Machine-learning estimates, not calculations

Calculations on SrMg(100) [Pm-3m]/YGe(001) [Cmcm] with ML-estimated r2SCAN+rVV10 yield a work of separation per unit area of 1.56 J/m2.
With ML-estimated r2SCAN+rVV10, we obtain for TaB2(0001) [P6/mmm]/CuInTe2(103) [I-42d] (remark: this method failed a lab check: work of separation) a work of separation per unit area of 2.85 J/m2.
With ML-estimated r2SCAN+rVV10, we obtain for Pm-3m SrHg(111) on P-3m1 Ba5Ta4O15(0001) (remark: this method failed a lab check: work of separation) a work of separation per unit area of 1.47 J/m2.
With ML-estimated r2SCAN+rVV10, we obtain for CdBr2(0001) [P63mc] [4H polytype]/NdAlO3(0001) [R-3c] a work of separation per unit area of 0.34 J/m2.
With ML-estimated r2SCAN+rVV10, we obtain for Ru(10-11) [P63/mmc]/Pd3B(110) [Pnma] a work of separation per unit area of 4.28 J/m2.
With ML-estimated r2SCAN+rVV10, we obtain for Cr(110)/BeO(11−20) (remark: this method failed a lab check: a work of adhesion's change between two substrates) an interface separation energy of 1.2 J/m2.
With ML-estimated r2SCAN+rVV10, we obtain for Ru(10-11) [P63/mmc]/TbHg(110) [Pm-3m] a work of separation per unit area of 3.65 J/m2.
With ML-estimated r2SCAN+rVV10, we obtain for MgS(100) [Fm-3m]/BiVO4(11-1) [C2/c] a work of separation per unit area of 0.51 J/m2.
Calculations on Ag(111)/Pd2Si(0001) with ML-estimated r2SCAN+rVV10 (remark: this method has passed no lab check, and failed one on pairs that react) yield an interface separation energy of 2.29 J/m2.
With ML-estimated r2SCAN+rVV10, we obtain for Im-3m Na(110) on R-3m SrCN2(11-20) (remark: this method failed a lab check: work of separation) a work of separation per unit area of 0.47 J/m2.
Calculations on Lu2Si2O7(110) [C2/m]/RuSb2(010) [Pnnm] with ML-estimated r2SCAN+rVV10 yield a work of separation per unit area of 0.46 J/m2.
With ML-estimated r2SCAN+rVV10, we obtain for Pb3O4(100) [Pbam]/LiZnP(110) [F-43m] a work of separation per unit area of 1.47 J/m2.
With ML-estimated r2SCAN+rVV10, we obtain for InAs(100) [F-43m]/Ba2CaWO6(110) [I4/m] a work of separation per unit area of 1.26 J/m2.
With ML-estimated r2SCAN+rVV10, we obtain for CaZnF4(101) [I41/a]/BiVO4(001) [Pbcn] a work of separation per unit area of 0.92 J/m2.
Calculations on TaAs2(10-1) [C2/m]/BeS(111)B [F-43m] with ML-estimated r2SCAN+rVV10 (remark: this method failed a lab check: work of separation) yield a work of separation per unit area of 0.64 J/m2.
Calculations on Tm(0001) [P63/mmc]/Er(10-11) [P63/mmc] with ML-estimated r2SCAN+rVV10 yield a work of separation per unit area of 2.39 J/m2.